Compound, Theory, Remark, Work of separation [J m⁻²]
I4/mmm In(101)/Pnma Bi2S3(100) junction, ML-r²SCAN+rVV10, this method failed a lab check, 0.42
R-3m YOF(0001) on Fm-3m LiBr(100), ML-r²SCAN+rVV10, this method failed a lab check, 0.39
R-3m Sb2Te3(0001)/F-43m ScPtSb(110) junction, ML-r²SCAN+rVV10, this method failed a lab check, 0.81
Pmc21 InGaN2(010) [wurtzite (10-10)]/P21/c TaON(100) junction, ML-r²SCAN+rVV10, this method failed a lab check, 1.44
"F-43m ZnSe(100)/F-43m BeS(100) junction, coincidence cell 2", ML-r²SCAN+rVV10, this method failed a lab check, 1.53
I4/mcm Zr2Si(001)/I4/mmm SnF4(001) junction, ML-r²SCAN+rVV10, this method failed a lab check, 3.96
Fd-3m LiGa(100)/F-43m BAs(110) junction, ML-r²SCAN+rVV10, this method failed a lab check, 1.41
Fm-3m AgBr(100)/P-31m Li2ZrF6(10-10) junction, ML-r²SCAN+rVV10, this method failed a lab check, 0.27
I-42m Ag2ZnSnS4(001)/P-3m1 SrZn2As2(10-11) junction, ML-r²SCAN+rVV10, this method failed a lab check, 0.78
Fm-3m NiSi2(111)/F-43m InP(110) junction, ML-r²SCAN+rVV10, this method failed a lab check, 1.15
R-3m RbNdS2(10-14)/Cc Cu2GeSe3(010) junction, ML-r²SCAN+rVV10, this method failed a lab check, 0.60
"I4/mmm In(101)/Fm-3m PbS(110) junction, coincidence cell 2", ML-r²SCAN+rVV10, this method failed a lab check, 0.65